Machine-learning estimates, not calculations

ML-predicted r2SCAN+rVV10 gives α-Ga (100) grown on rhombohedral Ni3C (01-12) a work of separation (WoS) of 3.46 J m⁻².
ML-predicted r2SCAN+rVV10 gives cubic AlSb (100) grown on tetragonal AgGaSe2 (101) a work of separation (WoS) of 1.16 J m⁻².
ML-predicted r2SCAN+rVV10 gives cubic TaIr3 (100) grown on tetragonal ZrAl3 (001) a work of separation (WoS) of 6.78 J m⁻².
ML-predicted r2SCAN+rVV10 predicts that the interface between Pb (111) and ZnAl2O4 (001) (remark: this method failed a lab check: a work of adhesion's change between two substrates) has an interfacial cleavage energy of 0.45 J m⁻².
ML-predicted r2SCAN+rVV10 predicts that Fd-3m YRh2(110) on P42/nmc ZrO2(001) (remark: this method failed a lab check: work of separation) has a work of separation (WoS) of 2.02 J m⁻².
ML-predicted r2SCAN+rVV10 gives trigonal Sc2C (10-10) grown on cubic CdTe (110) (remark: this method failed a lab check: work of separation) a work of separation (WoS) of 1.66 J m⁻².
ML-predicted r2SCAN+rVV10 predicts that Pm-3m HfIr3(100) on I41/amd TiO2(112) (remark: this method failed a lab check: work of separation) has a work of separation (WoS) of 2.4 J m⁻².
ML-predicted r2SCAN+rVV10 predicts that monoclinic TaAs2 (20-1) grown on anti-PbCl2-type Cs2S (001) (remark: this method failed a lab check: work of separation) has a work of separation (WoS) of 0.65 J m⁻².
ML-predicted r2SCAN+rVV10 predicts that hcp Er (0001) grown on cubic KCl (110) (remark: this method failed a lab check: work of separation) has a work of separation (WoS) of 0.47 J m⁻².
ML-predicted r2SCAN+rVV10 gives hexagonal MoN (11-20) grown on monoclinic Hf2Te (100) a work of separation (WoS) of 2.65 J m⁻².
ML-predicted r2SCAN+rVV10 gives TaN (10-10) (P-6m2) grown on antifluorite Rh2P (110) a work of separation (WoS) of 1.89 J m⁻².
ML-predicted r2SCAN+rVV10 predicts that orthorhombic MgTi2O5 (110) grown on rhombohedral Ga2O3 (01-12) has a work of separation (WoS) of 1.55 J m⁻².
ML-predicted r2SCAN+rVV10 gives tetragonal TiAl3 (001) grown on cubic CoSi2 (111) a work of separation (WoS) of 3.33 J m⁻².
ML-predicted r2SCAN+rVV10 gives hexagonal Zr (0001) grown on tetragonal Co2B (101) a work of separation (WoS) of 4.72 J m⁻².
ML-predicted r2SCAN+rVV10 predicts that tetragonal Nb3B2 (111) grown on hexagonal LaCu2 (10-11) has a work of separation (WoS) of 3.09 J m⁻².
ML-predicted r2SCAN+rVV10 gives pyrite-type PdAs2 (100) grown on orthorhombic perovskite SrRuO3 (010) a work of separation (WoS) of 1.28 J m⁻².